Surrogate-model predictions for materials that may not exist

SrCaCl4 (space group #141) / ML-DFT-r2SCAN (remark: without LO-TO splitting) / maximum zone-center phonon frequency (no LO-TO splitting) 247 cm-1
Sr0.5Pb0.5SnO3/NaNbO3, strained to Sr0.5Ca0.5ZrO3 (001) / an ML model of a dielectric-dependent hybrid with spin–orbit coupling (remark: this method failed a lab check) / CBO (NaNbO3 relative to Sr0.5Pb0.5SnO3) -0.53 eV
SrSO3 (space group #62) / ML-r²SCAN+U (remark: without LO-TO splitting) / maximum zone-center phonon frequency (no LO-TO splitting) 1005 cm-1
CrAu6Al2 (space group P2) / ML-DFT-PBEsol / estimated E_g 0.00 eV
VCe2RaO5 (space group #71) / ML-r²SCAN+U (remark: without LO-TO splitting) / maximum zone-center phonon frequency (no LO-TO splitting) 588 cm-1
CaNiAl3 (space group P21/m) / ML-DFT-r2SCAN / shear modulus 46.2 GPa
Sn3CoLa (space group #107) / ML-DFT-PBEsol / estimated E_g 0.00 eV
ZrGe2 (010) on monoclinic Al2O3 (100), lattice match 2 / ML-r²SCAN+rVV10 with HSE06 band edges (remark: this method failed a lab check) / barrier height Φ_Bn 1.57 eV
amorphous Ge6P6Sb17Te71 / ML-r²SCAN+rVV10 (remark: a learned potential made the glass) / mass density (ρ) 5.64 g cm⁻³
Ta2SrCa3O9 (space group #194), Ca diffusing interstitially, ion charge: 2, path: the easiest / ML-r²SCAN on a learned potential's paths / activation energy for migration 0.79 eV
Fe4ZnAl5 (space group P4/mmm), (111) surface / ML-DFT-PBEsol / surface formation energy 2.15 J m-2
Pd2Ni9Al5Zr2 (space group #12) / ML-DFT-r2SCAN / incompressibility 175 GPa
amorphous Si0.86N0.14 (density 2.411 g/cm³) / ML-r²SCAN+rVV10 (remark: a learned potential made the glass) / Young's modulus 128 GPa
Mg0.375Cd0.0625Zn0.5625O/CdZnO (Cd fraction 0.25), strained to GaN (10−10) / ML-HSE06 with spin–orbit coupling (remark: this method failed a lab check) / VBO (Mg0.375Cd0.0625Zn0.5625O relative to Cd0.25Zn0.75O) -0.42 eV
amorphous Se20Ge18Te33S29 / ML-r²SCAN with HSE06's shift (remark: a learned potential made the glass; this method failed a lab check) / estimated optical band gap E_g from the Tauc plot 1.07 eV
Li8AsCl5(0001) surface (space group #187), from the bulk band edges / ML-DFT-HSE06 / E_vac − E_VBM 4.31 eV
RhIr3S3Br3F3 (space group #2) / ML-r²SCAN+rVV10 / effective hole mass 1.41 m0
CdCeBa2S5 (space group #13) / ML-r²SCAN and r²SCAN+rVV10 / high-frequency dielectric constant 6.17
NiCrHo2N2O11 (space group #99) / ML-DFT-HSE06 (remark: 4f levels left out) / estimated E_g 2.74 eV
SiAsS (space group #2) / ML-r²SCAN+rVV10 / incompressibility 24.3 GPa
amorphous Mg70Si18Ti12 oxide / an ML model of a learned potential / mass density (ρ) 3.05 g cm⁻³
Ba4Al3B2Sb2Pd9 (space group Pm) / ML-DFT-r2SCAN / estimated E_g 0.00 eV
largely disordered Ti3Tl on amorphous Al2O3 with 4.5 O/nm² between them / ML-DFT-r2SCAN (remark: a learned potential made the glass) / unrelaxed W_sep 2.59 J m-2
amorphous La0.54Si0.46OxNy (N/(N+O) = 0.38) / an ML model of a learned potential / mass density (ρ) 5.03 g cm⁻³
AlMg3N3 (space group #14) / ML-DD-RSH-CAM / estimated E_g 4.39 eV
In2CaRbK3As4 (space group #4) / ML-DFT-r2SCAN / incompressibility 22.6 GPa
La8Zr4Hg4Sb4Te9S3 (space group P4mm) / ML-DFT-r2SCAN / shear modulus 31.1 GPa
amorphous MgO-SiO2-Al2O3-Ta2O5 (29 mol% SiO2, 4.3 mol% Al2O3 and 3.2 mol% Ta2O5, balance MgO) / an ML model of a learned potential / mass density (ρ) 3.29 g cm⁻³
ScCu2O4 (space group #15) / ML-DFT-r2SCAN / clamped-ion permittivity ε_∞ computed with the r2SCAN functional 8.9
TiSi (110) on AlAs (110) / ML-r²SCAN+rVV10 with HSE06 band edges (remark: this method failed a lab check) / barrier height Φ_Bn 0.86 eV
LaF(0001) surface (space group #166) / ML-RPBE / ΔE_CO* (RPBE) -0.98 eV
Zn6CuCa (space group #225) / ML-DFT-r2SCAN / estimated E_g 0.00 eV